1. La<sub>2</sub>SbSe (Pmmn, orthorhombic): ML-r²SCAN+rVV10 Drude plasma energy ħΩ_p 3.64 eV
2. AgInTe2 (R-3m), Ag migration by the interstitial mechanism, path: the easiest: ML-r²SCAN on a learned potential's paths diffusion barrier 0.15 eV
3. BaAsSe3 (P21/c), F on Se's site: ML-DFT-HSE06 (remark: further charges may be stable) transition level ε(0/1-) measured from the VBM 1.01 eV
4. junction between SrTiO<sub>3</sub> and K<sub>x</sub>Na<sub>1−x</sub>NbO<sub>3</sub> (x = 0.5) on Ba<sub>0.5</sub>Pb<sub>0.5</sub>TiO<sub>3</sub>(001): an ML model of a dielectric-dependent hybrid + spin-orbit coupling (remark: this method failed a lab check) barrier height for holes going from SrTiO<sub>3</sub> to K<sub>0.5</sub>Na<sub>0.5</sub>NbO<sub>3</sub> 0.18 eV
5. junction between Al<sub>0.9375</sub>Ga<sub>0.0625</sub>As<sub>0.375</sub>Sb<sub>0.625</sub> and Al<sub>x</sub>Ga<sub>1−x</sub>Sb (x = 0.0625) on GaSb(001): ML-HSE06 + spin-orbit coupling (remark: this method failed a lab check) barrier height for electrons going from Al<sub>0.9375</sub>Ga<sub>0.0625</sub>As<sub>0.375</sub>Sb<sub>0.625</sub> to Al<sub>0.0625</sub>Ga<sub>0.9375</sub>Sb -0.16 eV
6. Pb(111) on Y2O3(110) (bixbyite structure): ML-r²SCAN+rVV10 (remark: this method failed a lab check) work of separation 0.67 J/m^2
7. K4Tl3MnO8 (C2/m): ML-DFT-r2SCAN m<sub>h</sub> 4.8 m_e
8. calcium strontium palladium boride (CaSrPd<sub>8</sub>B<sub>2</sub>) (P6/mmm, hexagonal): ML-DFT-r2SCAN shear modulus G 51 GPa
9. lutetium molybdenum magnesium oxide (LuMo<sub>16</sub>Mg<sub>7</sub>O<sub>48</sub>) (Fmmm, orthorhombic): ML-r²SCANh estimated bandgap energy 0.78 eV
10. triclinic In<sub>4</sub>Sn<sub>3</sub>O<sub>12</sub>(001)/cubic Pd(111) interface: ML-r²SCAN+rVV10 (remark: this method failed a lab check) work of separation 1.88 J/m^2
11. (10-1)-oriented SnCuZnCaF<sub>8</sub> surface (C2/m, monoclinic): ML-DFT-r2SCAN ionization energy 6.55 eV
12. amorphous Ga0.7B0.3O1.5 on GaN: ML-r²SCAN with hybrid band edges (remark: a learned potential made the glass; this method failed a lab check) ΔE<sub>c</sub> (Ga<sub>0.7</sub>B<sub>0.3</sub>O<sub>1.5</sub> relative to GaN) 1.27 eV